Surrogate-model predictions

With ML-estimated HSE06 hybrid DFT, we obtain for the Cr-Cu pair (Cr(i)–Cu(i)) in baddeleyite-type hafnium(IV) oxide an E_bind (> 0 is attractive) for (Cr(i)-Cu(i))²⁺ formed from Cr(i)⁺ + Cu(i)⁺ of 0.16 eV.

Calculations on the Al-Zn pair (Al(Si)–Zn(C)) in 4H-carborundum with estimated HSE06 hybrid DFT yield an E_bind (> 0 is attractive) for Fermi level at the valence band maximum of 1.44 eV.